CuPt2S4 [Cmmm] | ML-DFT-r2SCAN | lowest plasmon excitation energy: 20.3 eV
Co5Be4Al [P4/mmm] | ML-DFT-r2SCAN | cohesive energy (E_coh): 4.53 eV atom⁻¹
RbAuSe [Cmcm], N on Se's site, in the growth that favours it most | ML-r²SCAN+rVV10 with HSE06 band edges (remark: further charges may be stable) | defect formation energy of the +1 charge state for E_F at the valence band edge: 3.50 eV
monoclinic GeAs2 (germanium diarsenide) [#14] | ML-DFT-r2SCAN | specific heat capacity at constant volume c_V (T = 298 K): 0.314 J/(g K)
rhombohedral Ca3PbSc3Te8 [#166] | ML-DFT-r2SCAN | average imaginary part of the interband relative permittivity (800–2500 nm): 0.9
monoclinic K3InS3 [#14] | ML-r²SCAN+rVV10 | average acoustic velocity: 2.01 km/s
cubic SrCu3Ir4O12 [#204] | ML-r²SCAN+U | E(lowest non-FM order) − E(FM): -1 meV per magnetic atom
CoSi3Ni3GeO12 [R-3] | ML-DFT-HSE06 | predicted minimum vertical band gap in the presence of SOC: 4.75 eV
triclinic ZnIn2Te3Se [#1] | ML-r²SCAN+rVV10 | m_h* (DOS): 0.87 m0
trigonal HfSc3Co10Ge8 [#156] | ML-DFT-r2SCAN | density: 8.17 g/cm³
BaAg2SiSeS3 [P1] | ML-DFT-r2SCAN | maximum longitudinal piezoelectric coefficient e_33*: 0.22 C/m2
monoclinic SrCu2Zn2 [#15] | ML-DFT-r2SCAN | cohesive energy (E_coh): 2.60 eV atom⁻¹
trigonal SrBPO5 (strontium borophosphate) [#154] | ML-DFT-r2SCAN | energy distance from the lowest conduction band to the next: 1.24 eV
monoclinic RhSbSe4 [#12] | ML-r²SCAN+rVV10 | Debye temperature from the mean lattice vibrational frequency: 309 K
Sc4AsTe2 [Cmcm] | ML-DFT-r2SCAN | resistivity–mean free path product along the worst axis: 46.1 ×10⁻¹⁶ Ω m²
orthorhombic HfGaO [#71] | ML-DFT-r2SCAN | B: 146 GPa
SrScIrGa2 [P4/nmm] | ML-DFT-r2SCAN | stiffness coefficient c11: 111 GPa
tetragonal Sr3Cu3(AsO4)4 [#111] | ML-DFT-r2SCAN | negative ratio of transverse to axial strain: 0.308
cubic MgZn7Te8 [#216], at 300 K | ML-r²SCAN+rVV10 | median mean free path (MFP) of heat-conducting phonons: 311 nm
cubic Cr3Ge [#221] | ML-DFT-r2SCAN | stiffness coefficient c11: 200 GPa
Al2Pd3Ag [P4/mmm] | ML-DFT-r2SCAN | net spin moment: 0.000 Bohr magnetons per atom
monoclinic CsAg2GaTe2 [#12] | ML-r²SCAN+rVV10 | predicted minimum vertical band gap in the presence of SOC: 0.96 eV
OS [P1] | ML-r²SCAN+rVV10 and r²SCAN | IR intensity summed over all modes: 458 km/mol
orthorhombic SrCo2RhSc2 [#65] | ML-DFT-r2SCAN | molecular-field ordering temperature: 973 K
monoclinic Zn2S(SeS4) [#15] | ML-DFT-r2SCAN | predicted change in the smallest direct energy gap per unit volumetric strain: 0.61 eV
Al6As2BiSe3 [C2/m] | ML-DFT-r2SCAN | visible light transmittance of a 10 nm film: 63.4 %
orthorhombic Y2MgZnCu2Al3 [#38] | ML-DFT-r2SCAN | DOS(E_F): 0.478 per eV per atom
Na2AgPdF6 [P1] | ML-DFT-HSE06 | predicted E_g (direct): 1.78 eV
Sc2CS [P1] | ML-r²SCAN+rVV10 | interband imaginary permittivity ε″ at 0.75 eV: 4.33
rhombohedral RbSmSe2 [#166], Rb_{i} | ML-DFT-HSE06 (remark: further charges may be stable; 4f levels left out) | (0/1+) donor level below the conduction band: 0.01 eV
orthorhombic IrSi (101)/antifluorite Rh2P (110), fit 3 | ML-r²SCAN+rVV10 | contact potential difference Φ(IrSi) − Φ(Rh2P): 0.23 eV
PdAl3Sb3Sn3 [P3m1] | ML-DFT-r2SCAN | stiffness coefficient c11: 90 GPa